Estimated by a model fitted to DFT

Q: What does ML-predicted HSE06 give for B on Hf's site next to C on Hf's site in monoclinic HfO2 (P21/c) (remark: shallow levels aren't counted)?
A: The transition level above valence band (-1/-3) is 4.29 eV.

Q: What does estimated HSE06 give for a defect pair of B-site Y and a C interstitial in h-BN (remark: shallow levels aren't counted)?
A: The transition level above valence band (-1/-2) is 4.25 eV.

Q: What does estimated HSE06 give for a defect pair of Sn-site In and Sn-site Mg in rutile SnO2 (remark: shallow levels aren't counted)?
A: The transition level above valence band (0/-1) is 1.02 eV.

Task: estimate the estimated HSE06 result for a defect pair of substitutional Zn and a Mn interstitial in Si (remark: shallow levels aren't counted).
Answer: transition level above valence band (+1/0) 0.43 eV

Q: What does ML-estimated HSE06 give for a defect pair of Zr-site Mg and a Mn interstitial in monoclinic ZrO2 (remark: shallow levels aren't counted)?
A: The transition level above valence band (+1/0) is 2.52 eV.

Task: estimate the ML-predicted HSE06 result for a defect pair of Al-site Ca and a N interstitial in aluminum nitride AlN (remark: shallow levels aren't counted).
Answer: transition level above valence band (-1/-2) 3.42 eV

Task: estimate the ML-HSE06 result for a defect pair of Zn-site Nb and a Li interstitial in zinc oxide ZnO (remark: shallow levels aren't counted).
Answer: transition level above valence band (+2/+1) 2.51 eV

Q: What does ML-estimated HSE06 give for a defect pair of La-site Mo and La-site Zn in hexagonal La2O3 (remark: shallow levels aren't counted)?
A: The transition level above valence band (-1/-2) is 4.43 eV.

Task: estimate the estimated HSE06 result for a defect pair of Zr-site Ag and Zr-site Ti in monoclinic ordered Hf0.5Zr0.5O2 (Pc) (alloy in an ordered configuration) (remark: shallow levels aren't counted).
Answer: transition level above valence band (+1/0) 0.59 eV

Q: What does ML-HSE06 give for a defect pair of Ge-site Ta and Ge-site Zn in α-quartz GeO2 (remark: shallow levels aren't counted)?
A: The transition level above valence band (0/-1) is 1.9 eV.

Task: estimate the ML-HSE06 result for a defect pair of Si-site Mg and a Be interstitial in zircon-type HfSiO4 (remark: shallow levels aren't counted).
Answer: transition level above valence band (0/-2) 5.98 eV

Q: What does estimated HSE06 give for a defect pair of Ga-site Si and Ga-site W in β-Ga2O3 (C2/m) (remark: shallow levels aren't counted)?
A: The transition level above valence band (+4/+3) is 1.56 eV.

Q: What does ML-estimated HSE06 give for a defect pair of Si-site Li and Si-site Zr in β-Si3N4 (remark: shallow levels aren't counted)?
A: The transition level above valence band (-2/-3) is 2.52 eV.

Task: estimate the ML-predicted HSE06 result for a defect pair of Se-site C and a N interstitial in 2H-WSe2 (P63/mmc) (remark: shallow levels aren't counted).
Answer: transition level above valence band (0/-1) 1.17 eV

Task: estimate the ML-HSE06 result for a defect pair of Se-site S and Se-site Te in zinc selenide ZnSe (remark: shallow levels aren't counted).
Answer: transition level above valence band (+2/0) 0.06 eV

Q: What does surrogate HSE06 give for a defect pair of Mg-site Ca and Mg-site Lu in magnesium oxide MgO (remark: shallow levels aren't counted)?
A: The transition level above valence band (+1/0) is 6.33 eV.

Task: estimate the ML-predicted HSE06 result for a defect pair of Ga-site Ca and Ga-site Y in gallium nitride GaN (remark: shallow levels aren't counted).
Answer: transition level above valence band (+1/0) 0.11 eV

Task: estimate the ML-estimated HSE06 result for a defect pair of substitutional B and substitutional In in cubic C (Fd-3m) (remark: shallow levels aren't counted).
Answer: transition level above valence band (-1/-2) 4.24 eV

Q: What does estimated HSE06 give for Cl on N's site next to Sb on Si's site in Si2N2O (Cmc21) (remark: shallow levels aren't counted)?
A: The transition level above valence band (-2/-3) is 6.31 eV.

Q: What does ML-estimated HSE06 give for a defect pair of C-site B and Si-site Bi in 4H-SiC (P63mc) (remark: shallow levels aren't counted)?
A: The transition level above valence band (+1/0) is 0.24 eV.

Q: What does ML-HSE06 give for a defect pair of Al-site Sb and a K interstitial in theta-Al2O3 (remark: shallow levels aren't counted)?
A: The transition level above valence band (+3/+1) is 3.16 eV.

Q: What does estimated HSE06 give for Cl on As's site next to a vacancy of As in zinc-blende AlAs (F-43m) (remark: shallow levels aren't counted)?
A: The transition level above valence band (0/-1) is 1.76 eV.

Q: What does ML-estimated HSE06 give for a defect pair of Si-site Ba and Si-site Zr in alpha-quartz SiO2 (P3221) (remark: shallow levels aren't counted)?
A: The transition level above valence band (-1/-2) is 3.63 eV.

Task: estimate the ML-predicted HSE06 result for a defect pair of Y-site Al and Y-site Mn in bixbyite Y2O3 (remark: shallow levels aren't counted).
Answer: transition level above valence band (+2/+1) 0.85 eV

Q: What does surrogate HSE06 give for a defect pair of Mo-site Mg and an O interstitial in molybdenite (MoS2) (P63/mmc) (remark: shallow levels aren't counted)?
A: The transition level above valence band (-2/-3) is 1.16 eV.

Task: estimate the ML-predicted HSE06 result for a defect pair of In-site Be and In-site Ge in bixbyite In2O3 (Ia-3) (remark: shallow levels aren't counted).
Answer: transition level above valence band (+1/0) 0.96 eV

Task: estimate the ML-estimated HSE06 result for a defect pair of W-site Ti and an O interstitial in tungstenite (WS2) (P63/mmc) (remark: shallow levels aren't counted).
Answer: transition level above valence band (-1/-2) 0.8 eV

Task: estimate the ML-estimated HSE06 result for a defect pair of Ga-site Ba and Ga-site Li in gallium phosphide GaP (remark: shallow levels aren't counted).
Answer: transition level above valence band (0/-1) 0.51 eV

Q: What does ML-predicted HSE06 give for a defect pair of Ti-site Sc and Ti-site Ta in rutile TiO2 (P42/mnm) (remark: shallow levels aren't counted)?
A: The transition level above valence band (0/-1) is 3.17 eV.

Task: estimate the ML-estimated HSE06 result for a defect pair of Te-site F and Cd-site Ta in cadmium telluride CdTe (remark: shallow levels aren't counted).
Answer: transition level above valence band (+2/0) 1.09 eV

Task: estimate the estimated HSE06 result for Se on Ge's site next to a vacancy of Ge in zinc-blende SiGe (F-43m) (an ordered alloy) (remark: shallow levels aren't counted).
Answer: transition level above valence band (+1/0) 0.19 eV

Task: estimate the ML-predicted HSE06 result for a defect pair of Zr-site Sn and a Co interstitial in zircon (ZrSiO4) (remark: shallow levels aren't counted).
Answer: transition level above valence band (+1/-1) 4.42 eV